Estimates from a network trained on simulations for possibly hypothetical materials (not first-principles results):

| Formula | Method | Remark | Density [g/cm³] |
|---|---|---|---|
| In-Ba-O glass (cation ratio In:Ba = 56:44) | ML-r2SCAN+rVV10 | a learned potential made the glass | 6.1 |
| Si-Te-P-O glass (cation ratio Si:Te:P = 63:32:5) | ML-r2SCAN+rVV10 | a learned potential made the glass | 3.5 |
| Hf-Co-B glass (46 at.% Co and 8 at.% B, balance Hf) | ML-r2SCAN | a learned potential made the glass | 12.3 |
| Hf26.2Si6.4Mg3.7La1.1O47N15.7 glass | ML-r2SCAN+rVV10 | a learned potential made the glass | 8.1 |
| Se-Te-Ga glass (29 at.% Te and 15 at.% Ga, balance Se) | ML-r2SCAN+rVV10 | a learned potential made the glass | 4.9 |
| Zr-Ni-P glass (31 at.% Ni and 29 at.% P, balance Zr) | ML-r2SCAN | a learned potential made the glass | 6.6 |
| Ti-Ta-La-O glass (cation ratio Ti:Ta:La = 60:27:13) | ML-r2SCAN+rVV10 | a learned potential made the glass | 5.6 |
| Al-Ca-Si-O glass (cation ratio Al:Ca:Si = 47:28:25) | ML-r2SCAN+rVV10 | a learned potential made the glass | 2.8 |
| amorphous Mg58In42 oxide | ML-r2SCAN+rVV10 | a learned potential made the glass | 5.0 |
| Si24.8Al6.5Zr5.7Ba3.7O29.7N29.7 glass | ML-r2SCAN+rVV10 | a learned potential made the glass | 3.6 |
| amorphous Zn60In40 oxide | ML-r2SCAN+rVV10 | a learned potential made the glass | 6.2 |
| amorphous La18Ca33Ti49 | ML-r2SCAN | a learned potential made the glass | 3.5 |
| Te-Sb-Ag-Ge glass (20 at.% Sb, 17 at.% Ag and 14 at.% Ge, balance Te) | ML-r2SCAN+rVV10 | a learned potential made the glass | 6.3 |
| Al-W-Ni glass (28 at.% W and 18 at.% Ni, balance Al) | ML-r2SCAN | a learned potential made the glass | 8.8 |
| amorphous Hf76Si18Fe6 oxynitride with 22% N | ML-r2SCAN+rVV10 | a learned potential made the glass | 8.3 |
| Si-B-Ga-Ti-O glass (cation ratio Si:B:Ga:Ti = 54:28:15:3) | ML-r2SCAN+rVV10 | a learned potential made the glass | 2.4 |
| (Zr0.58Ge0.42)O2 glass | ML-r2SCAN+rVV10 | a learned potential made the glass | 4.9 |
| amorphous Bi44Hf25Ta21Zr10 oxide | ML-r2SCAN+rVV10 | a learned potential made the glass | 8.4 |
| amorphous Ta58Al30Hf12 oxide | ML-r2SCAN+rVV10 | a learned potential made the glass | 6.9 |
| (Si0.51Ge0.49)O2 glass | ML-r2SCAN+rVV10 | a learned potential made the glass | 2.9 |
| Al-Zr-Ge-O glass (cation ratio Al:Zr:Ge = 45:36:19) | ML-r2SCAN+rVV10 | a learned potential made the glass | 4.4 |
| amorphous Ni56Pb26W18 oxide | ML-r2SCAN+rVV10 | a learned potential made the glass | 7.0 |
| amorphous Si55Al36Sn9 oxide | ML-r2SCAN+rVV10 | a learned potential made the glass | 2.9 |
| Si28.5Al11.6O30.5N29.3 glass | ML-r2SCAN+rVV10 | a learned potential made the glass | 2.9 |
| amorphous Ta74Mo26 oxide | ML-r2SCAN+rVV10 | a learned potential made the glass | 6.7 |
| La-Sr-O glass (cation ratio La:Sr = 77:23) | ML-r2SCAN+rVV10 | a learned potential made the glass | 5.7 |
| Hf-Al-La-O glass (cation ratio Hf:Al:La = 79:12:9) | ML-r2SCAN+rVV10 | a learned potential made the glass | 8.6 |
| amorphous Ta33Mg12Se47Te8 | ML-r2SCAN+rVV10 | a learned potential made the glass | 7.8 |
| Ti-Nb-Si-O glass (cation ratio Ti:Nb:Si = 84:8:8) | ML-r2SCAN+rVV10 | a learned potential made the glass | 3.8 |
| Si-Ca-Mg-O glass (cation ratio Si:Ca:Mg = 72:18:10) | ML-r2SCAN+rVV10 | a learned potential made the glass | 2.5 |
| In-Si-Zn-Ga-O glass (cation ratio In:Si:Zn:Ga = 60:17:12:11) | ML-r2SCAN+rVV10 | a learned potential made the glass | 5.8 |
| Hf-Si-Al-O glass (cation ratio Hf:Si:Al = 64:18:18) | ML-r2SCAN+rVV10 | a learned potential made the glass | 7.2 |